A fitted model's guesses for materials that may not exist

When Pd9Ca3B2As (space group No. 164) is calculated with ML-DFT-r2SCAN, the optical reflectivity R at 650 nm is 53.0 %.
We ran ML-DFT-r2SCAN on Al2GaPd2 (space group No. 59) and found that its optical reflectivity R at 650 nm is 63.7 %.
We ran ML-DFT-r2SCAN on Os2ErSi2 (space group No. 139) and found that its optical reflectivity R at 650 nm is 45.0 %.
We ran ML-DFT-r2SCAN on Zn4Au2Sc3 (space group No. 12) and found that its optical reflectivity R at 650 nm is 58.1 %.
When Ni2Mg4GeSi (space group No. 187) is calculated with ML-DFT-r2SCAN, the optical reflectivity R at 650 nm is 54.2 %.
When CaSi2Al5 (space group No. 71) is calculated with ML-DFT-r2SCAN, the optical reflectivity R at 650 nm is 60.4 %.
When TiIr3S2P2 (space group No. 156) is calculated with ML-DFT-r2SCAN, the optical reflectivity R at 650 nm is 44.7 %.
We ran ML-r2SCAN+rVV10 on AuEuBaS2 (space group No. 21) and found that its optical reflectivity R at 650 nm is 17.2 %.